Y3O4Br in Cmcm by ML-r2SCAN => static relative permittivity 12
Ni2MnTiO6 in Fm-3m by ML-r2SCAN+U, with HSE06's ε∞ => static relative permittivity 28
Cd3Te2Se in P3m1 by ML-r2SCAN and r2SCAN+rVV10 => static relative permittivity 10
Ag3(SeO4)F in P21 by ML-r2SCAN => static relative permittivity 10
Gd7Ti9VGa7O39 in C2/c by ML-r2SCAN+U+rVV10 and HSE06 => static relative permittivity 26
CoMnSe2 in P-4m2 by ML-r2SCAN+U+rVV10 and HSE06 => static relative permittivity 10
GeTe2Se6 in C2/m by ML-r2SCAN and r2SCAN+rVV10 => static relative permittivity 61
SrLaAsS in R3m by ML-r2SCAN and r2SCAN+rVV10 => static relative permittivity 19
Sr2ZnTiS5 in Cmc21 by ML-r2SCAN => static relative permittivity 40
pyrochlore terbium stannate by ML-r2SCANh => static relative permittivity 17
Ba2Na7TlCl12 in Cm by ML-r2SCAN and r2SCAN+rVV10 => static relative permittivity 8
sodium periodate in I41/a by ML-r2SCAN => static relative permittivity 8
stannous oxide in Pca21 by ML-r2SCAN and r2SCAN+rVV10 => static relative permittivity 11
CsIn5S8 in C2/m by ML-r2SCAN => static relative permittivity 22
Sn2TeS6 in P-31m by ML-r2SCAN and r2SCAN+rVV10 => static relative permittivity 32
YNiNpO6 in P-31c by ML-r2SCAN+U and HSE06 => static relative permittivity 16